Surrogate-model predictions

{"formula": "Al2O3", "sg": "C2/m", "case": "Co in interstitial configuration in charge state +1, θ-phase", "xc": "ML-predicted r2SCAN", "migration barrier [eV]": 0.27}
{"formula": "monoclinic HfO2", "case": "Cd_Hf-Lu_Hf pair", "xc": "estimated HSE06", "fixed-charge binding energy (q = -3) [eV]": -0.33}
{"formula": "zinc-blende ZnS", "sg": "F-43m", "case": "Na substituting for Zn beside Li at a Zn site", "xc": "estimated HSE06", "remark": "shallow levels aren't counted", "-1/-2 level relative to the VBM [eV]": 0.47}
{"formula": "monoclinic zirconium(IV) oxide", "case": "Cl substituting for O adjacent to the vanadium interstitial", "xc": "ML-HSE06", "binding energy (positive if they attract) (Cl_O(0) + vanadium_i(-1) → Cl_O–vanadium_i(-1)) [eV]": 0.68}
{"formula": "SiC", "case": "interstitially diffusing Nb with charge +4, 4H", "xc": "ML-r2SCAN", "migration barrier [eV]": 2.29}
{"formula": "rutile SnO2", "sg": "P42/mnm", "case": "Ca_Sn-Si_Sn pair", "xc": "ML-predicted HSE06", "binding energy (positive if they attract) (Ca_Sn(0) + Si_Sn(+1) → Ca_Sn–Si_Sn(+1)) [eV]": 1.22}
{"formula": "wurtzite ZnO", "case": "nearest-neighbour configuration of a single Y atom replacing Zn and the H interstitial", "xc": "ML-predicted HSE06", "remark": "shallow levels aren't counted", "+2/0 level below the conduction band minimum [eV]": 0.08}
{"formula": "CuAu-type InGaAs2", "case": "B substituting for In next to a B atom occupying an In site, an ordered alloy", "xc": "ML-predicted HSE06", "fixed-charge binding energy (q = 0) [eV]": -0.26}
{"formula": "beta-Si3N4", "sg": "P63/m", "case": "C substituting for N paired with C occupying one N site at nearest-neighbour distance", "xc": "ML-estimated HSE06", "binding energy associated with C_N(-1) + C_N(0) → C_N–C_N(-1) [eV]": 0.3}
{"formula": "wurtzite AlN", "case": "nearest-neighbour pair of the Ag_Al substitutional defect and Li on the Al sublattice", "xc": "ML-predicted HSE06", "association energy for Ag_Al(0) + Li_Al(-1) → Ag_Al–Li_Al(-1) [eV]": 0.61}
{"formula": "diamond", "case": "Cd on C's site next to interstitial C", "xc": "estimated HSE06", "fixed-charge binding energy (q = -2) [eV]": 2.23}
{"formula": "HfZrO4", "sg": "Pc", "case": "complex of a K_Hf substitution and a vacant Zr site, an ordered alloy", "xc": "ML-predicted HSE06", "neutral-state association energy [eV]": 2.3}
{"formula": "zinc-blende GaAs", "case": "C atom occupying an As site next to a N atom at an interstitial site", "xc": "ML-HSE06", "remark": "shallow levels aren't counted", "-1/-2 charge-state transition energy above the VBM [eV]": 1.18}
{"formula": "zinc-blende BAs", "case": "Si on the B sublattice directly beside the Zn-on-B substitution", "xc": "estimated HSE06", "neutral complex dissociation energy [eV]": 2.26}
{"formula": "hafnon (HfSiO4)", "case": "B_Si-Ta_Si pair", "xc": "ML-predicted HSE06", "remark": "shallow levels aren't counted", "position of the -2/-4 level above the VBM [eV]": 7.16}
{"formula": "bixbyite In2O3", "case": "Zr on In's site next to interstitial Cr", "xc": "ML-estimated HSE06", "remark": "shallow levels aren't counted", "thermodynamic +2/+1 level above the valence band [eV]": 2.08}
{"formula": "zinc-blende CdTe", "case": "empty Te lattice site and Ta substituting for Cd side by side", "xc": "surrogate HSE06", "binding energy, neutral complex from neutral partners [eV]": 0.18}
{"formula": "zinc-blende AlAs", "sg": "F-43m", "case": "Co atom at an interstitial site beside a vacancy on the Al site", "xc": "estimated HSE06", "binding energy (positive if they attract) (Fermi level at the valence band's top) [eV]": 0.58}
{"formula": "SiGe, ordered as zinc blende (the real alloy is random)", "case": "single C atom replacing Si next to O substituting for Ge", "xc": "ML-HSE06", "binding energy associated with C_Si(0) + O_Ge(+1) → C_Si–O_Ge(+1) [eV]": 0.84}
{"formula": "wurtzite GaN", "case": "B on Ga's site next to Re on Ga's site", "xc": "ML-estimated HSE06", "reaction energy gain for B_Ga(0) + Re_Ga(0) → B_Ga–Re_Ga(0) [eV]": 0.26}
{"formula": "silicon", "case": "P on Si's site next to interstitial Fe", "xc": "ML-predicted HSE06", "binding energy (positive if they attract) (P_Si(+1) + Fe_i(+1) → P_Si–Fe_i(+2)) [eV]": -0.47}
{"formula": "rutile GeO2", "case": "In_Ge-Nb_Ge complex", "xc": "ML-estimated HSE06", "association energy for In_Ge(0) + Nb_Ge(+1) → In_Ge–Nb_Ge(+1) [eV]": 0.27}
{"formula": "diamond-cubic Ge", "sg": "#227", "case": "interstitial vanadium diffusion, +3 charge state", "xc": "ML-estimated DFT-r2SCAN", "migration barrier [eV]": 0.96}
{"formula": "Ga2O3", "sg": "C2/m", "case": "+3 state of Mo on interstitial sites, β-phase", "xc": "surrogate r2SCAN", "migration energy [eV]": 1.39}
{"formula": "Y3Al5O12", "sg": "Ia-3d", "case": "interstitially diffusing Nb carrying total charge +5, garnet", "xc": "ML-predicted HSE06", "hopping barrier for long-range diffusion [eV]": 1.69}
{"formula": "GaSb", "sg": "F-43m", "case": "Y migration by the interstitial mechanism, zinc-blende, charge +1", "xc": "surrogate r2SCAN", "rate-limiting migration barrier [eV]": 1.36}
{"formula": "InGaZnO4", "sg": "P2/m", "case": "Sc-on-Zn substitution directly beside substitutional Sc on the Zn site, an ordered alloy", "xc": "surrogate HSE06", "neutral complex dissociation energy [eV]": -0.19}
{"formula": "α-quartz SiO2", "case": "Li_i-O_i complex", "xc": "ML-HSE06", "binding energy in the neutral charge state [eV]": 4.97}
{"formula": "bulk 2H-WS2", "case": "nearest-neighbor pair of interstitial manganese and substitutional selenium on the sulfur sublattice", "xc": "estimated HSE06", "charge-conserving binding energy for Se_S(0) + Mn_i(+1) → Se_S–Mn_i(+1) [eV]": 0.01}
{"formula": "CaF2", "sg": "Fm-3m", "case": "interstitial S diffusion, fluorite-type, charge +2", "xc": "ML-r2SCAN", "migration barrier [eV]": 1.47}
{"formula": "zircon, ZrSiO4", "case": "Y on Zr's site next to interstitial K", "xc": "ML-predicted HSE06", "remark": "shallow levels aren't counted", "energy of the 0/-2 transition above the valence band top [eV]": 6.14}